Approximate values: calculated results with some random noise added.

The approximate r2SCAN+rVV10 with HSE06 band edges value of the conduction band offset ΔEc (positive if lower in Bi4Ge3O12) for cubic GaN (110)/eulytite-type Bi4Ge3O12 (110) is -0.5 eV.
Note that the approximate HSE06 hybrid DFT migration energy for two-dimensional diffusion in the (0 0 1) plane for W migration by the interstitial mechanism in TiO2 (P42/mnm, rutile, charge +6) is 1.25 eV.
Density functional theory with approximate r2SCAN meta-GGA puts the migration barrier in all three dimensions for B migration by the interstitial mechanism in ZnS (F-43m, zinc-blende, charge -1) at about 0.5 eV.
This section concerns Hf on Y's site next to N on O's site in cubic Y2O3 (Ia-3), whose ε(0/-1) − Ev in approximate r2SCAN meta-GGA is about 4.44 eV.
We consider a vertical antimonene/ZrNBr heterostructure of monolayers, for which the approximate r2SCAN+rVV10 with HSE06 band edges conduction band offset ΔEc (positive if lower in ZrNBr) is 0.80 eV.
System: the F interstitial adjacent to substitutional N in c-Si; functional: approximate HSE06 hybrid DFT; association energy (neutral pair from neutral constituents, > 0 is attractive): 2.77 eV.
Using approximate r2SCAN (VASP, relaxed), we find that the change in electron Schottky barrier height for substitutional Se on Si site 4 (4 Ti, 1 Ge and 2 Si neighbors) in plane 1 of the amorphous Ti0.50(Si,Ge)0.50/Si0.5Ge0.5 interface (sample 2) is -0.05 eV.
With exchange and correlation described by approximate HSE06 hybrid DFT, the association energy (neutral pair from neutral constituents, > 0 is attractive) for La on the Al site adjacent to Ca on the Al site in alpha-Al2O3 is 0.4 eV.
If you need the free energy of grain boundary segregation for Na-doped Mo at 550 K, approximate r2SCAN meta-GGA gives -1.01 eV.
As for the InxAl1−xAs (x = 0.25)/InxAl1−xP (x = 0.75) interface (substrate: InP(110)), the conduction band offset ΔEc (positive if lower in In0.25Al0.75As) with approximate HSE06+SOC comes out at -0.3 eV.
For scandium substituted for aluminum or gallium at the interface between AlN and the GaN(0001) substrate (2D concentration of 0.71×10¹⁴ atoms per cm²), we find the approximate r2SCAN meta-GGA E_seg (relative to bulk AlN) to be 0.08 eV.
